Values estimated by a neural network for known or invented materials:

| Compound | Symmetry | Functional | Result |
|---|---|---|---|
| Y5Ru2Pd intermetallic | #140 | ML-r2SCAN | elastic constant C11 95 GPa |
| Sc4Zn2GaAl intermetallic | #166 | ML-r2SCAN | reflectance (λ = 550 nm) 54 % |
| Pd5C3Bi | #15 | ML-r2SCAN | cell volume per atom 15 Å³ per atom |
| Al4PtGa2 intermetallic | #123 | ML-r2SCAN | interband contribution to ε_2 at 1.5 eV 23 |